ML-r²SCAN+rVV10 gives a film of Tl (0001) on Ta-terminated Ta$_{2}$AlC (0001) (remark: this method failed a lab check) a work of separation of 2.40 J/m². ML-r²SCAN+rVV10 predicts that a film of K (110) on corundum-type Al$_{2}$O$_{3}$ (01$\bar{1}$2) (remark: this method failed a lab check) has a work of separation of 0.57 J/m². ML-DFT (r2SCAN) predicts that AgCo$_{2}$As$_{4}$O$_{14}$(001) surface (space group P$\bar{1}$) has a work function of 6.92 eV. ML-DFT (r2SCAN) predicts that the (012) surface of Hf2SGe (space group P21/m) has a work function of 3.84 eV. ML-DFT (r2SCAN) gives a neutral Bi vacancy in BiPtO3 (space group P21/m) (Bi-rich) a formation energy of 3.34 eV. ML-DFT (r2SCAN) gives Au$_{5}$Tc$_{3}$(221) surface (space group Cmmm) an adsorption energy of H by r2SCAN of -0.49 eV. ML-r²SCAN+rVV10 gives Bi$_{2}$O$_{3}$-P$_{2}$O$_{5}$ glass (molar ratio 69:31) (remark: a learned potential made the glass) a density of 7.07 g/cm³. ML-hybrid DFT (HSE06) gives SiAs$_{2}$Se$_{7}$ (space group P$\bar{1}$) an electronic permittivity of 5.85. ML-DFT (r2SCAN) predicts that a dilute Cr impurity in titanium (space group P6$_{3}$/mmc) has a heat of solution from its element of 0.58 eV. ML-r²SCAN+rVV10 gives monolayer α-In2Se3 (tetrahedral In down) on Ru(0001) a unrelaxed work of separation of 2.20 J/m². ML-hybrid DFT (HSE06) predicts that Nb on Mo's site in Ni2Mo3O8 (space group P63mc) (remark: further charges may be stable) has a transition level above valence band (0/-1) of 1.50 eV. ML-r²SCAN+rVV10 predicts that CrSmTeO$_{6}$ (space group P$\bar{3}$1c) has a formation energy of -2.41 eV per atom.